Estimates, from a fitted model

For each compound: ML-estimated melting temperature [kelvin]; ML-estimated mean atomic volume [Å³]; ML-estimated compression modulus [GPa]; ML-estimated Debye temperature [kelvin]
InB0.98As0.02O3 = 1843 10.5 163 534
indium suboxide (In₂O) = 855 19.7 45.0 215
Ag₈GeO₆ = 1064 15.1 83 196
Ta36H30O6 (P-1) = 1663 10.6 198 341
Rb₃ZrCl₆ = 901 33 14.2 159
YP₂Br₉ = 455 34 10.1 127
Zr₁₁Ga₁₀ = 1900 19.3 114 378
Cu2NiAs2S6 = 803 19.1 52 289